Machine-learning estimates, not calculations

Q: What does ML-r2SCAN+rVV10 give for Ge3N4 (10-10)/Ca3WO6 (10-1)?
A: The work of separation is 2.42 J/m².